Learned estimates of DFT results for possibly hypothetical materials (not calculations):

1. Cu2InAlTe4 [I-4], Pd on Cu's site: an ML model of the study of a defect (r2SCAN+rVV10, against HSE06's band edges) (remark: further charges may be stable) ΔEf of the defect at midgap under optimal growth conditions for its formation 0.99 eV